ZrTi3O8 [No. 21], 300 K by ML-r2SCAN => lattice thermal conductivity without isotope scattering 6 W m-1 K-1
CuAu(101) on NbC(110) (rock salt structure) by ML-r2SCAN+rVV10 (remark: this method failed a lab check) => work of separation W_sep 3.0 J/m2
amorphous (WO3)0.6(MgO)0.4 by ML-r2SCAN+rVV10 (remark: a learned potential made the glass) => Young's modulus 54 GPa
K2CeBiPdPt [F-43m], Ce migration by the vacancy mechanism, path: the easiest by ML-r2SCAN on a learned potential's paths => migration barrier E_m 1.7 eV
Sn(100) on BeAl2O4(101) (olivine structure) by ML-r2SCAN+rVV10 (remark: this method failed a lab check) => work of separation W_sep 0.6 J/m2
Re(0001) bonded to C40-type NbSi2(11−21) by ML-r2SCAN+rVV10 (remark: this method failed a lab check) => work of separation W_sep 4.6 J/m2
MgZn [No. 221], interchange of one Mg atom and one Zn atom, charge: 0 by ML-r2SCAN => formation energy of a close antisite pair 0.5 eV
TiRu/Ge(001) metal-semiconductor junction by ML-r2SCAN => specific interfacial energy 1.2 J/m2
Cr3Co8RuSe8O8 [No. 225] by ML-r2SCAN => E_f -0.9 eV atom⁻¹
LiTaTeF4 [P4/nmm] by ML-r2SCANh => ε_∞ 3.4
CaSb2F12 [P-1], S on F's site by ML-HSE06 (remark: further charges may be stable) => (-1/0) level relative to the valence band maximum 6.0 eV
Sc3CSe2 [No. 164] by ML-r2SCAN => intrinsic resistivity at 300 K 31 uOhm cm
Be4Te3Se [No. 115], hydrogen interstitial, optimal growth conditions for forming the defect by ML-r2SCAN with HSE06 band edges (remark: further charges may be stable) => formation energy with the Fermi level at midgap 1.8 eV
Ga(010) bonded to orthorhombic perovskite-type NaTaO3(010) by ML-r2SCAN+rVV10 with HSE06 band edges => Schottky barrier Φ_n 0.3 eV
BiMg [P63/mmc] by ML-HSE06 => predicted band gap 0.0 eV
potassium in hexagonal close-packed cobalt at 650 K by ML-r2SCAN => ΔG_seg at grain boundaries -1.7 eV
Pd2NbIn [Fm-3m], neutral In vacancy, In-rich by ML-r2SCAN => E_f 2.1 eV
β-Al1.5Ga0.5O3/β-Al0.5In0.25Ga1.25O3 on β-Ga2O3(001) by an ML model of a dielectric-dependent hybrid+SOC (remark: this method failed a lab check) => VBO (β-Al1.5Ga0.5O3 relative to β-Al0.5In0.25Ga1.25O3) -0.3 eV
NaBi(CO3)2 [No. 15] by ML-r2SCAN (remark: without LO-TO splitting) => top zone-centre optical mode 1540 cm-1
amorphous Si0.7Sc0.3O1.85/1L-MoSe2 by ML-r2SCAN with hybrid band edges (remark: a learned potential made the glass; this method failed a lab check) => CBO (Si0.7Sc0.3O1.85 relative to MoSe2) 2.3 eV
Fm-3m NbN(100) on P21/m HfTe3(001) by ML-r2SCAN+rVV10 (remark: this method failed a lab check) => work of separation W_sep 1.1 J/m2
Sr3GdInO6 [No. 2] by ML-r2SCAN => compression modulus 107 GPa
TiAl3 on ZnSe(110) by ML-r2SCAN => specific interfacial energy 0.9 J/m2
NiZn/GaN(0001) metal-semiconductor junction by ML-r2SCAN => specific interfacial energy 1.5 J/m2